Estimated by a model fitted to DFT

1. β-Si3N4 (P63/m), nearest-neighbour pair of Sb substituting for Si and one Ba atom in place of a host Si atom: ML-predicted HSE06 charge-neutral pair binding energy 3.39 eV
2. silicon, complex of a C interstitial and a Cr atom at an interstitial site: ML-estimated HSE06 binding energy of the neutral pair 2.21 eV
3. zinc-blende InP, single C interstitial in the first coordination shell of one Be atom in place of a host In atom: surrogate HSE06 reaction energy gain for Be_In(-1) + C_i(+1) → Be_In–C_i(0) 1.34 eV
4. wurtzite GaN, nearest-neighbor pair of phosphorus replacing a nitrogen atom and a N_Ga substitution: ML-predicted HSE06 binding energy (positive if they attract) (between neutral defects) 1.98 eV
5. monoclinic HfO2 (P21/c), Be_Hf substitutional defect immediately neighbouring a single K interstitial: ML-HSE06 reaction energy gain for Be_Hf(0) + K_i(+1) → Be_Hf–K_i(+1) 1.34 eV
6. MgO (Fm-3m), nearest-neighbour configuration of a single Al atom replacing Mg and Cl substituting for O: ML-estimated HSE06 complex binding energy for total charge +2 -0.37 eV
7. hafnon (HfSiO4), first-neighbour pair formed by C substituting for Si and Si substituting for Hf: ML-estimated HSE06 binding energy (positive if they attract) (between neutral defects) 0.73 eV
8. baddeleyite (ZrO2), antimony in place of one zirconium atom next to titanium replacing a zirconium atom: estimated HSE06 complex binding energy with E_F at the host's own trapped hole's level -0.04 eV
9. α-Al2O3, first-neighbour pair formed by an extra Mn atom between lattice sites and Ge substituting for Al: ML-HSE06 equilibrium binding energy at the conduction band's bottom 0.7 eV
10. 4H-SiC, 1NN complex of one B atom in place of a host C atom with the Cu interstitial: surrogate HSE06 defect-pair binding energy for B_C(0) + Cu_i(+1) → B_C–Cu_i(+1) 0.86 eV
11. bixbyite In2O3, N_i interstitial beside substitutional Sn on the In sublattice: ML-predicted HSE06 binding energy (positive if they attract) (Sn_In(+1) + N_i(+2) → Sn_In–N_i(+3)) -0.73 eV
12. zinc-blende SiGe (F-43m), N at a site normally held by Si immediately neighbouring O at an interstitial site, an ordered alloy: ML-predicted HSE06 binding energy of the complex formed via N_Si(+1) + O_i(0) → N_Si–O_i(+1) 0.63 eV
13. β-Ga2O3, substitutional In on the Ga sublattice paired with a Cu interstitial: ML-HSE06 binding energy (positive if they attract) (In_Ga(0) + Cu_i(+2) → In_Ga–Cu_i(+2)) -0.03 eV
14. wurtzite AlN, Si_Al-Li_i complex: surrogate HSE06 neutral-state association energy 1.58 eV
15. germanium, Ba on Ge's site next to interstitial K: ML-predicted HSE06 neutral-state association energy 0.88 eV
16. bulk hexagonal BN, substitutional N on the B sublattice next to a missing N atom: estimated HSE06 pair binding energy for a Fermi level at the valence band's top 0.13 eV
17. bulk 2H-MoS2, silicon in place of one molybdenum atom next to a carbon interstitial: surrogate HSE06 equilibrium binding energy at the valence band's top 2.18 eV
18. α-quartz SiO2, substitutional Fe on the Si site immediately neighbouring substitutional N on the O site: estimated HSE06 energy lowering upon pairing, Fe_Si(-1) + N_O(-1) → Fe_Si–N_O(-2) -1.48 eV
19. hexagonal La2O3 (P-3m1), nearest-neighbor pair of a Sr atom occupying a La site and substitutional Li on the La sublattice: surrogate HSE06 binding energy at E_F = the conduction band's bottom -0.07 eV
20. wurtzite ZnO (P63mc), B_Zn-S_O complex: ML-estimated HSE06 binding energy in the neutral charge state 0.39 eV
21. cubic GaP, W_Ga-Ni_i pair: ML-HSE06 E_B (neutral) 0.39 eV
22. Si2N2O (Cmc21), interstitial iron beside yttrium in place of one silicon atom: ML-HSE06 binding energy (positive if they attract) (between neutral defects) 3.48 eV
23. In0.5Ga0.5As, with In and Ga in alternate (001) planes (the real alloy is mostly random), Al_Ga-La_Ga pair: ML-HSE06 binding energy (positive if they attract) (Fermi level at the conduction band's bottom) 0.02 eV
24. rhombohedral LaAlO3 (R-3c), Li on La's site next to interstitial Be: ML-HSE06 binding energy (positive if they attract) (Li_La(-2) + Be_i(0) → Li_La–Be_i(-2)) 0.88 eV